# Properties predicted by machine learning for known or invented materials (not calculations)

[ML-r2SCAN meta-GGA] Ta2Zn3 (space group C2/m, #12): TD = 326 K
[ML-r2SCAN meta-GGA] TlGaAs2 (space group I-42d, #122): TD = 244 K
[ML-r2SCAN meta-GGA] Mg4Ni2Cu (space group R-3m, #166): TD = 375 K
[ML-r²SCAN+rVV10] NbBr3 (space group C2/m): TD = 163 K
[ML-r2SCAN meta-GGA] YZr5P6 (space group P-4, #81): TD = 469 K
[ML-r2SCAN meta-GGA] Hf5Se8 (space group C2/m): TD = 254 K
[ML-r2SCAN meta-GGA] Mg15Al4Ni5Pt8 (space group Immm, #71): TD = 319 K
[ML-r2SCAN meta-GGA] Hf3Zr6In9Fe3Ir2Rh4 (space group P4/nmm, #129): TD = 314 K
[ML-r2SCAN meta-GGA] TbCa (space group Pm-3m, #221): TD = 175 K
[ML-r2SCAN meta-GGA] Pd2AgGe (space group P-3m1): TD = 212 K
[ML-r²SCAN+U] Mg6VO12 (space group P-1, #2): TD = 663 K
[ML-r²SCAN+rVV10] CaY6Te8 (space group Cmcm): TD = 244 K
[ML-r2SCAN meta-GGA] La2Cu3AlGa4 (space group P-4m2, #115): TD = 339 K
[ML-r2SCAN meta-GGA] Ca6MgIn27Bi2 (space group F-43m): TD = 135 K
[ML-r²SCAN+rVV10] Zn2Nb2Te5 (space group Fdd2, #43): TD = 219 K
[ML-r²SCAN+U] Ta4CuBi2O15 (space group Imm2): TD = 438 K
[ML-r2SCAN meta-GGA] V36SiAs22Ru4 (space group Immm, #71): TD = 472 K
[ML-r2SCAN meta-GGA] Ba2Mg3AlGe4 (space group P-4m2, #115): TD = 301 K
[ML-r2SCAN meta-GGA] La2AsF2 (space group P-3m1): TD = 319 K
[ML-r²SCAN+rVV10] Ba3Pt2Zn2Si4 (space group P4/nmm, #129): TD = 235 K
[ML-r²SCAN+U] AlVGa3Ge8O22 (space group Pmm2): TD = 514 K
[ML-r2SCAN meta-GGA] BaCa2Ga2Cu4Ge2 (space group Cm, #8): TD = 291 K
[ML-r2SCAN meta-GGA] ZrMn3TlPd3S9 (space group Pmm2, #25): TD = 242 K
[ML-r2SCAN meta-GGA] CaHg2Sn9 (space group P6/mmm, #191): TD = 124 K
[ML-r2SCAN meta-GGA] NiRh2 (space group Immm, #71): TD = 470 K
[ML-r2SCAN meta-GGA] Ti6PdSr (space group Pm-3, #200): TD = 328 K
[ML-r²SCAN+rVV10] Bi4NiTe2S (space group P2/m, #10): TD = 161 K
[ML-r²SCAN+rVV10] LaTeAs (space group I41/acd, #142): TD = 252 K
[ML-r2SCAN meta-GGA] PdSb3Al6 (space group P3m1, #156): TD = 286 K
[ML-r2SCAN meta-GGA] Hf2CuPt3 (space group Cmmm, #65): TD = 277 K
[ML-r2SCAN meta-GGA] Ba2KAgF6 (space group Fm-3m, #225): TD = 215 K
[ML-r2SCAN meta-GGA] AlTiTaN4 (space group C2/m): TD = 656 K